ML-r²SCAN gives Ge2PtSr in P-3 a predicted band gap of 0.00 eV.
ML-r²SCAN predicts that the dilute limit of Zr doping in aluminium in Fm-3m has a heat of solution from its element of -1.31 eV.
ML-HSE predicts that BCs3Sb2 in C2/c has an electronic permittivity of 4.82.
ML-GGA-PBEsol predicts that Y4AgZn3 in P4/mmm has a shear modulus of 35.1 GPa.